Estimates, from a fitted model

For each compound: ML-estimated work function [eV]; ML-estimated volume modulus [gigapascals]; ML-estimated coefficient of thermal conductivity [W/m·K]; ML-estimated melting point [K]; ML-estimated Knoop hardness [GPa]
Tb0.8La0.2P, 3.7 92 2.4 2494 6.2
La1.68Sr1.32Mn2O7 (No. 139), 3.8 137 5.2 1985 9
CoPO3, 5.1 89 4.1 1319 7.1
SrGa2Sn2, 3.9 47.5 3.4 879 2.6
CsFe2P2, 1.6 48.5 4.3 1460 4.8
Al3.8Ga0.2C3, 3.8 169 13 2067 10
RbCd4In5S12, 4.8 47.2 1.5 1222 2.1
CaCu (P63/mmc), 2.9 34.7 90 849 1.2